Properties predicted by machine learning.

ML-r²SCAN+U shifted to the HSE06 gap run on NiPdP2O7 [C2] finished: refractive index at long wavelengths = 1.85
ML-r²SCAN+rVV10 run on ZrSnTe4 [Cmc21, no. 36] finished: longitudinal sound speed = 2.76 km/s
ML-r²SCAN+rVV10 shifted to the HSE06 gap run on NH4LiAsO3F [P21/c, no. 14] finished: refractive index at long wavelengths = 1.566
ML-r²SCAN+U and HSE06 run on K4LaPuF12 [P-62m, no. 189] finished: largest clamped film e31f = 0.277 C/m²